Machine-learning estimates, not calculations

1. tetragonal Mg2NF(001) with a hexagonal Hf5Ge3(10-10) overlayer: ML-estimated r2SCAN+rVV10 (remark: this method failed a lab check: work of separation) ideal work of separation 1.64 J/m^2